Machine-learned estimates follow: all values approximate what the named method would give, and none is a calculation or measurement. Some random noise has been added.

The value we adopt for the surrogate HSE06 neutral-pair binding energy of GaN (P63mc) with one Pd atom in an interstitial position sitting right next to the As-on-N substitution is 0.6 eV.
The surrogate HSE06 data give the neutral binding energy (referenced to the two isolated neutral defects, positive if pairing is favoured) for the Ru_i defect paired with Mo substituting for Sn at nearest-neighbour distance in litharge-type SnO as 3.0 eV.
The value we adopt for the surrogate HSE06 defect-pair binding energy of substitutional Fe on the Ge site paired with Au occupying one Ge site at nearest-neighbour distance in rutile GeO2 (remark: all defects neutral) is 1.1 eV.
Modelling Se occupying one Te site next to the S_i defect in ZnTe (F-43m) with surrogate HSE06, one finds that the neutral complex binding energy is 0.57 eV.
Modelling the Si monovacancy and the Co-on-Si substitution in adjacent positions in the HfSiO4 (I41/amd) lattice (remark: all defects neutral) with surrogate HSE06, one finds that the binding energy is 0.14 eV.
What does surrogate HSE06 give for the defect-defect binding energy of a pair of adjacent defects in Sc2O3 (Ia-3) comprising P occupying one Sc site and As substituting for O (remark: all defects neutral)? 4.89 eV.
For a system consisting of a complex of the Sb_O substitutional defect and the H_O substitutional defect at nearest-neighbour separation in rock-salt MgO, the surrogate HSE06 binding energy (drop in energy from two distant neutral defects to one neutral pair) is about 1.7 eV.
The defect-defect binding energy for a single Mn interstitial directly beside Mg occupying one Ga site in zinc-blende GaP (remark: all defects neutral), according to surrogate HSE06, is 2.1 eV.
At the surrogate HSE06 level, the neutral-state binding energy for the Cu_In substitutional defect with an interstitial N atom as its nearest neighbour in bixbyite In2O3 is 2.1 eV.
The binding energy (neutral pair relative to its separate neutral parts, positive if bound) for Ta occupying one Zr site paired with the Ta-on-Zr substitution at nearest-neighbour distance in ZrSiO4 (I41/amd), according to surrogate HSE06, is 0.1 eV.
